Wherever a method is named below, the value is a machine-learned estimate of what it would give, not a calculation or measurement. Some random noise has been added.

Note that the estimated HSE06 association energy (positive if bound) for neutral pair from neutral constituents for a pair made of the zinc interstitial and the nitrogen interstitial in diamond cubic Si is 1.9 eV.
According to estimated HSE06, the E$_{bind}$ (neutral defects, positive = bound) for the complex formed by substitutional Br and interstitial Li in Ge equals 0.92 eV.
As for a Pd_Si-H_Si pair in zinc-blende Si0.5Ge0.5 (ordered alloy phase), the association energy for neutral pair from neutral constituents (isolated defects minus complex) with estimated HSE06 comes out at 1.3 eV.
In the estimated HSE06 description of the Mn-O pair (Mn_i–O_i) in zinc blende Si0.5Ge0.5 (long-range-ordered alloy), the pair binding energy (neutral pair from neutral constituents, isolated defects minus complex) is about 0.5 eV.
